A fitted model's guesses for known or invented materials (not calculations):

Q: What does ML-r2SCAN with HSE06 band edges give for the Sr₅Ge₃–diamond(110) interface (remark: this method failed a lab check)?
A: The electron Schottky barrier is 3.87 eV.